Estimates, from a fitted model

# ML-estimated mean atomic volume [Å³]; ML-estimated incompressibility [GPa]; ML-estimated formation enthalpy [eV/atom]
Tb2WO6 = 12.8, 153, -3.26
NiCu3Tl4Se4 = 22, 39.5, -0.27
CrV2Sr2HO9 = 12.6, 78, -2.65
YbCdCu3.75Ni0.25 = 15.4, 102, -0.20
MgTeH12Se10 = 18.1, 13.6, -0.20
BaGe2O5 = 14.1, 85, -2.37
Sn2Nd5Fe3 = 25, 60, -0.41
TiSmSi (P4/nmm, no. 129) = 21, 79, -0.70
NbLiK2S4 = 26, 18.8, -1.37
Ru2Mn2RbC4Cl2O24 = 16.5, 20.8, -1.11
IrSr = 27, 66, -0.20
Eu0.1Sr0.9 = 54, 12.2, -0.04
CCo2GeNd2 = 18.1, 111, -0.52
P2Ru5O19 = 13.2, 53, -1.24
TiMgLi2O12 = 11.8, 53, -1.39
Ru3Al9Sc2 = 15.5, 133, -0.64
Lu0.97Ho0.03Pd = 20, 109, -0.92
K2CoTePdBr11 = 32, 12.1, -0.86
Pbam SmMn2O5 = 11.3, 152, -2.63
AlBSe = 16.3, 77, -0.55
BaNa2O14Si4Sn2 = 13.0, 89, -2.78
CeAsOsO = 17.5, 126, -1.83
V2Ta8Ca3O29 = 12.8, 146, -3.09
AuCl0.9Br0.1O = 19.4, 45.1, -0.20
Nb2Li6Ba3O11 (Pmma, no. 51) = 12.6, 86, -2.79
LaNi0.5Cu1.5P2 = 16.7, 98, -0.87
BeSiTeAs4 = 22, 55, -0.21
TiBaGe2O7 = 14.0, 95, -2.60
GaSi7I3 (Pnma, no. 62) = 27, 27.8, -0.18
InCdW2I8 = 37, 16.7, -0.37
Sr2RbReO6 = 15.5, 80, -2.46
K3B7O12 = 12.0, 39.3, -2.65